Estimates, from a fitted model

Table. ML-estimated static permittivity.
CaGeSb2 = 23.0
YbCe4YO9 = 19.8
Ca2MnSi2O7 = 10.4
RbNdTa2Se7 = 24.8
Si0.94Ge0.06Bi12O20 = 47.0
EuCrS3 = 17.3
In2Sb2H2SO11 = 11.5
Ba2Ce0.018DyTa0.04Nb0.96O6.04 = 40.7
Ba2YbNbSm0.0018Pr0.0162O6.036 = 34.6
BaNa2P4O12 = 6.7
Sr0.02Ba1.98HoNbCe0.018O6.036 = 39.9
Nd6V2Cd3Fe2O20 = 23.5
Yb2CrSeO7 (space group Fd-3m) = 15.1
Ba2Sm2B4O11 = 12.2
Li2Bi4O7 = 25.4
MoF4 = 6.3
GaScO3 = 14.6
Nd0.13Ca0.87MnO3 = 33.0
HgO0.96F0.04 = 10.9
Sr2Cd(ClO)2 (space group I4/mmm) = 13.6
Cd0.92Sm0.08Ga2S4 = 9.2
InVZrO6 = 21.7
ErTiO3 = 14.8
AlVO4 = 8.3
ZnSiH2O4 = 5.6
Ba2YbNb0.9Cr0.1Ce0.018O6.036 = 34.3
Ba8Ti3CuSi2O19 = 17.1
ordered K0.5Rb0.5H2SNO3 = 5.5
RbI3 = 6.6
Tl2ZnS2 = 24.9
BaTi(GeO3)3 (space group P-6c2) = 11.8
PbAl2Zr2Se8 = 26.1